Surrogate-model predictions

bixbyite Y2O3, As_int in the +1 charge state; estimated HSE06; energy barrier for diffusion (excluding formation): 1.07 eV
SrTiO3, Mo atom at an interstitial site in charge state +2, tetragonal; ML-estimated HSE06; rate-limiting migration barrier: 1.7 eV
GaAs, Al atom at an interstitial site [0], zinc-blende; surrogate r2SCAN; migration barrier: 1.22 eV
In2O3 (Ia-3), W_In + V_In complex in the -2 charge state, bixbyite; surrogate r2SCAN; hopping barrier for long-range diffusion: 3.22 eV
GaSb (F-43m), Nb_Ga with a neighbouring V_Ga carrying total charge +1, zinc-blende; surrogate r2SCAN; migration enthalpy: 1.71 eV
Al2O3 (C2/m), vacancy-mediated Na diffusion, θ-phase, on Al's site, paired with a vacancy of Al, charge -5; ML-estimated HSE06; activation energy for migration: 2.67 eV
AlAs, Ga interstitial [-1], zinc-blende; ML-predicted r2SCAN; migration barrier: 1.14 eV
SiC, interstitial Bi atom in charge state +1, 4H; ML-HSE06; migration enthalpy: 2.08 eV
GaN, mobile interstitial H with charge -1, wurtzite; ML-estimated r2SCAN; long-range migration barrier: 1.57 eV
fcc Ir, vacancy-mediated Nb_Ir (V_Ir partner); ML-r2SCAN; migration barrier: 2.47 eV
Y3Al5O12 (Ia-3d), vanadium migration by the interstitial mechanism, garnet, charge +5; surrogate r2SCAN; migration barrier: 1.38 eV
ZnO, +1 state of the Cr interstitial, wurtzite; estimated r2SCAN; diffusion barrier: 0.63 eV
diamond, Br interstitial [+3]; surrogate r2SCAN; activation energy for migration: 5.4 eV
YOF, Ta interstitial carrying total charge +2, rhombohedral; surrogate r2SCAN; migration barrier: 1.89 eV
GaP, +1 state of the Na interstitial, zinc-blende; surrogate r2SCAN; hopping barrier for long-range diffusion: 1.03 eV
Cu2O (Pn-3m), interstitial Sn diffusion, cuprite, charge 0; estimated HSE06; migration energy: 0.58 eV
TiC, Ni_C-V_C pair, rock-salt; estimated r2SCAN; migration barrier: 4.59 eV
HfO2, substitutional Y on the Hf sublattice diffusing with a Hf vacancy in the -5 charge state, monoclinic; estimated HSE06; hopping barrier for long-range diffusion: 2.91 eV
La2O3 (P-3m1), Te migration by the vacancy mechanism, hexagonal, on O's site, paired with a vacancy of O, charge 0; surrogate r2SCAN; long-range migration barrier: 2.86 eV
bulk 2H-MoS2, interstitial Ni in charge state +1; ML-estimated HSE06; migration energy: 0.64 eV
TiO2, Au_int [-1], anatase; ML-estimated r2SCAN; migration enthalpy: 0.95 eV
InP (F-43m), migration of interstitial niobium, zinc-blende, charge +4; ML-HSE06; energy barrier for diffusion (excluding formation): 2.24 eV
rock-salt TiN, Ga_N with a neighbouring V_N; ML-predicted r2SCAN; migration barrier: 3.56 eV
rock-salt MgO, Co_int carrying total charge +2; surrogate r2SCAN; migration barrier: 0.67 eV
Si3N4, diffusing B interstitials carrying total charge +3, β-phase; ML-estimated r2SCAN; activation energy for migration: 0.65 eV
ZnSe (F-43m), Ta atom at an interstitial site with charge +2, zinc-blende; estimated r2SCAN; migration barrier: 1.36 eV
SnO (P4/nmm), Cu(i) carrying total charge +2, tetragonal; estimated r2SCAN; migration barrier: 0.68 eV
ZrO2 (P42/nmc), interstitial Ag atom, q = +1, tetragonal; ML-predicted r2SCAN; migration barrier: 1.67 eV
orthorhombic Si2N2O, C atom at an interstitial site in the 0 charge state; ML-estimated HSE06; kinetic barrier to long-range diffusion: 1.96 eV
YF3, interstitial S atom carrying total charge +2, orthorhombic; ML-r2SCAN; migration enthalpy: 1.26 eV
ZnTe (F-43m), diffusing As interstitials, q = +3, zinc-blende; ML-estimated HSE06; energy barrier for diffusion (excluding formation): 1.29 eV